Machine-learning estimates, not calculations

ML-estimated r2SCAN gives interstitial C carrying total charge 0 in BeO (wurtzite) an energy barrier for diffusion (excluding formation) of 1.89 eV.
surrogate r2SCAN predicts that the -1 state of I(i) in Cu2O (cuprite) has a migration barrier of 0.31 eV.
estimated r2SCAN gives interstitial Ta atoms, q = +5 in Y3Al5O12 (garnet) a long-range migration barrier of 1.87 eV.
ML-r2SCAN gives Hf on B moving with a neighbouring V_B, q = +1 in BAs (space group F-43m) (zinc-blende) a migration barrier of 4.09 eV.
ML-predicted r2SCAN predicts that interstitial Ca atoms in the +2 charge state in 4H-SiC has a migration barrier of 2.45 eV.
estimated r2SCAN gives Ti migration by the vacancy mechanism in TaN (space group P-6m2) (WC-type, on N's site, paired with a vacancy of N) a rate-limiting migration barrier of 4.63 eV.
ML-predicted HSE06 predicts that interstitial chromium diffusion in CaF2 (space group Fm-3m) (fluorite-type, charge 0) has a kinetic barrier to long-range diffusion of 1.23 eV.
ML-r2SCAN predicts that migration of interstitial W in Si (space group Fd-3m) (diamond-cubic, charge +2) has a migration barrier of 1.64 eV.
estimated HSE06 gives interstitial Fe atoms in charge state 0 in HfO2 (monoclinic) a migration barrier of 2.35 eV.
ML-HSE06 predicts that Te migration by the vacancy mechanism in Al2O3 (space group C2/m) (θ-phase, on O's site, paired with a vacancy of O, charge +1) has a kinetic barrier to long-range diffusion of 3.65 eV.
surrogate r2SCAN gives the +3 state of La in interstitial configuration in GeO2 (space group P42/mnm) (rutile) a migration enthalpy of 1.93 eV.
ML-HSE06 predicts that I hopping via vacancies in Y2O3 (space group Ia-3) (bixbyite, on O's site, paired with a vacancy of O, charge +1) has a migration energy of 2.99 eV.